These calculated values have been blurred a little, so none is exact

approximate r2SCAN predicts that Cr migration by the interstitial mechanism in Y3Al5O12 (space group Ia-3d) (garnet, charge +3, unpaired electrons: 3) has a migration barrier for 3D percolation of 1.48 eV.

approximate HSE06 predicts that the complex formed by Sc at the Hf position and W at the Hf position in monoclinic HfO$_2$ has an ε(0/−) − E$_v$ of 3.96 eV.

approximate HSE06 gives Li on Ga's site next to Li on Ga's site in wurtzite GaN (space group P63mc) a binding energy (Li$_{\mathrm{Ga}}$[2−] + Li$_{\mathrm{Ga}}$[−] -> (Li$_{\mathrm{Ga}}$-Li$_{\mathrm{Ga}}$)[3−], > 0 is attractive) of 0.17 eV.

approximate HSE06 predicts that Zn on Si's site next to interstitial C in diamond cubic Si (space group Fd-3m) (remark: Zn_Si–C_i(+1) can rearrange into a lower defect; Zn_Si–C_i(+1) has rearranged away from the named sites; the host may rearrange around Zn_Si–C_i(+1); Zn_Si–C_i can rearrange into a lower defect) has a binding energy (Zn$_{\mathrm{Si}}$[0] + C$_{\mathrm{i}}$[+] -> (Zn$_{\mathrm{Si}}$-C$_{\mathrm{i}}$)[+], > 0 is attractive) of 1.49 eV.

approximate r2SCAN predicts that the Be–vacancy pair moving on the Mg sublattice in rocksalt MgO (-2 charge state) has a migration barrier for 3D percolation of 1.97 eV.

approximate HSE06 gives Ge on Al's site next to Zr on Al's site in α-Al2O3 (space group R-3c) an E$_c$ − ε(2+/0) of 3.41 eV.

approximate HSE06 gives Ge$_{\mathrm{i}}$ diffusion in zincblende BN (neutral) a migration barrier for 3D percolation of 6.23 eV.

approximate HSE06 predicts that the complex formed by Sc at the Al position and Si at the Al position in wurtzite AlN has a binding energy (neutral defects, > 0 is attractive) of -0.3 eV.